Formula & Symmetry & Functional & Static dielectric constant ε0 \\
\hline
tetragonal LiFeSe2 & P42/mcm & ML-r2SCAN & 11.0 \\